Surrogate-model predictions

{"compound": "Na(110)/Ni2Si(101) interface", "method": "ML-r²SCAN+rVV10", "remark": "this method has passed no lab check, and failed one on pairs that react", "reversible work per unit area to separate the interface into two free surfaces [J m⁻²]": 1.59}
{"compound": "Pm-3m ScAl3(110)/Pm-3m NiAl(110)", "method": "ML-r²SCAN+rVV10", "work per unit area to separate the interface into two free surfaces [J m⁻²]": 3.15}
{"compound": "Na(110)/MoO2(010) interface", "method": "ML-r²SCAN+rVV10", "remark": "this method has passed no lab check, and failed one on pairs that react", "reversible work per unit area to separate the interface into two free surfaces [J m⁻²]": 1.6}
{"compound": "Fm-3m Au(111)/R-3 CaPtF6(01-12)", "method": "ML-r²SCAN+rVV10", "remark": "this method failed a lab check: work of separation", "work per unit area to separate the interface into two free surfaces [J m⁻²]": 0.48}
{"compound": "F-43m LiAlGe(110)/I-42m Cu2CdGeTe4(110)", "method": "ML-r²SCAN+rVV10", "work per unit area to separate the interface into two free surfaces [J m⁻²]": 0.91}
{"compound": "P4/mbm Nb3B2(100)/P-3m1 CaMg2Bi2(10-11)", "method": "ML-r²SCAN+rVV10", "remark": "this method failed a lab check: work of separation", "work per unit area to separate the interface into two free surfaces [J m⁻²]": 1.71}
{"compound": "Hf(0001)/PbWO4(101) interface", "method": "ML-r²SCAN+rVV10", "remark": "this method failed a lab check: a work of adhesion's change between two substrates", "reversible work per unit area to separate the interface into two free surfaces [J m⁻²]": 1.74}
{"compound": "Fm-3m HgPo(110)/Fm-3m NaI(100)", "method": "ML-r²SCAN+rVV10", "remark": "this method failed a lab check: work of separation", "work per unit area to separate the interface into two free surfaces [J m⁻²]": 0.25}